Surrogate-model predictions

Calculations on Pnnm NiSb2(010) on Fd-3m YIr2(111) with ML-predicted r2SCAN+rVV10 yield a work of separation of 2.34 J/m2.

With ML-predicted r2SCAN+rVV10, we obtain for P-421c Pd4Se(100) on P6/mmm MgB2(10-10) a work of separation of 4.35 J/m2.

Calculations on P63/mmc Re(0001) on Im-3m W(110) with ML-predicted r2SCAN+rVV10 yield a work of separation of 5.97 J/m2.

With ML-predicted r2SCAN+rVV10, we obtain for a zirconium(0001)/aluminum phosphide (100) junction (remark: this method failed a lab check: work of separation) a work of separation of 2.97 J/m2.

Calculations on cobalt aluminide (110) deposited on fluorite-type calcium fluoride (111) with ML-predicted r2SCAN+rVV10 (remark: this method failed a lab check: a work of adhesion's change between two substrates) yield a work of separation of 0.38 J/m2.

With ML-predicted r2SCAN+rVV10, we obtain for a rhodium trifluoride (0001)/rhombohedral alumina(0001) junction a work of separation of 3.36 J/m2.

With ML-predicted r2SCAN+rVV10, we obtain for an AuSn(0001)/gallium(001) junction a work of separation of 1.99 J/m2.

Calculations on a SrPd5(10-10)/palladium monotelluride (10-10) junction with ML-predicted r2SCAN+rVV10 yield a work of separation of 2.22 J/m2.

Calculations on a Hf5Te4(100)/Ge4As2Te7(0001) junction with ML-predicted r2SCAN+rVV10 (remark: this method failed a lab check: work of separation) yield a work of separation of 0.42 J/m2.

Calculations on a platinum(II) sulfide (112)/barium chloride (001) junction with ML-predicted r2SCAN+rVV10 yield a work of separation of 0.98 J/m2.

With ML-predicted r2SCAN+rVV10, we obtain for a CoPt(100)/tantalum diantimonide (10-1) junction a work of separation of 3 J/m2.

With ML-predicted r2SCAN+rVV10, we obtain for a trinickel diselenide (01-12)/tantalum diboride (10-11) junction a work of separation of 1.47 J/m2.

With ML-predicted r2SCAN+rVV10, we obtain for a rhombohedral copper aluminum oxide (01-12)/strontium hafnate (101) junction a work of separation of 1.83 J/m2.

Calculations on a Ti9Se2(010)/indium(110) junction with ML-predicted r2SCAN+rVV10 yield a work of separation of 1.84 J/m2.

Calculations on a palladium monotelluride (0001)/dinickel silicide (001) junction with ML-predicted r2SCAN+rVV10 yield a work of separation of 2.95 J/m2.

With ML-predicted r2SCAN+rVV10, we obtain for a nickel monoboride (010)/strontium telluride (100) junction (remark: this method failed a lab check: work of separation) a work of separation of 0.96 J/m2.

With ML-predicted r2SCAN+rVV10, we obtain for Pm-3n Nb3Sn(100) on Fm-3m NaCl(110) (remark: this method failed a lab check: work of separation) a work of separation of 0.67 J/m2.

Calculations on Cmce Ga(001) on R-3m Sr2NBr(10-14) with ML-predicted r2SCAN+rVV10 (remark: this method failed a lab check: work of separation) yield a work of separation of 1.12 J/m2.

Calculations on Pnma TiB(210) on Fm-3m Au(100) with ML-predicted r2SCAN+rVV10 yield a work of separation of 3.06 J/m2.

With ML-predicted r2SCAN+rVV10, we obtain for a copper diselenide (010)/zinc diphosphide (001) junction (remark: this method failed a lab check: work of separation) a work of separation of 0.76 J/m2.

Calculations on a FeNi3(100)/SrGd2O4(001) junction with ML-predicted r2SCAN+rVV10 (remark: this method failed a lab check: work of separation) yield a work of separation of 1.56 J/m2.

With ML-predicted r2SCAN+rVV10, we obtain for R-3m Sr3P2O8(0001) on Fm-3m Na2S(111) a work of separation of 0.63 J/m2.

With ML-predicted r2SCAN+rVV10, we obtain for a cobalt aluminide (100)/titanium carbide (100) junction a work of separation of 4.74 J/m2.

Calculations on a platinum diselenide (0001)/tin dioxide (110) junction with ML-predicted r2SCAN+rVV10 (remark: this method failed a lab check: work of separation) yield a work of separation of 0.42 J/m2.